ML estimates for real and hypothetical materials (not simulated directly).

With ML-DFT-r2SCAN, we obtain for BaNi4In6 (P-6m2) an elastic modulus c11 of 139 GPa.

Calculations on Hg-site Ag (AgHg) in HgZnO2 (Cm) with ML-DFT-HSE06 (remark: further charges may be stable) yield a transition level ε(0/−) measured down from the CBM of 0.76 eV.

With ML-DFT-r2SCAN, we obtain for Ba3Ag3Zn8 (Immm) a volume per atom of 23.3 Å^3/atom.

Calculations on Pd6Ga2P (P-62m) with ML-DFT-r2SCAN yield an unscreened Drude plasma energy of 4.69 eV.

With ML-DFT-r2SCAN, we obtain for PrZr2Ir2 (I4/mmm) a total DOS at the Fermi energy calculated with SOC of 0.74 per eV per atom.

Calculations on SrY3Ru3 (P6_3/m) with ML-DFT-r2SCAN yield a C_abs/V of a small sphere in water (400–700 nm) of 13.6 μm²/μm³.

With ML-DFT-r2SCAN, we obtain for Ra5NiZn4 (P4/mmm) an ε2 at 633 nm of 12.8.

With ML-r²SCAN+U+rVV10 shifted to the HSE06 gap, we obtain for Al2MoOBr5 (I4mm) a n(589 nm) of 2.03.

With ML-DFT-r2SCAN, we obtain for Y5In4Ni2Ag12Hg3 (Fmm2) an elastic modulus c12 of 68 GPa.

With ML-DFT-r2SCAN, we obtain for Ba2HgTeO6 (C2/m) an estimated band-gap deformation potential dE_g/d ln V of -2.58 eV.

Calculations on Ti4Nb3V2Co3 (P4/mmm) with ML-DFT-r2SCAN yield an Im ε_inter at ħω = 1.25 eV of 39.3.

Calculations on ZnH13Ir2C6Se5N6 (P-1) with ML-r²SCAN+rVV10 shifted to the HSE06 gap yield a Vd of 8.5.